{"compound": "N3Se3F3", "space_group": "R-3", "method": "ML-r²SCAN", "electronic dielectric permittivity εel (r2SCAN meta-GGA)": 3.05}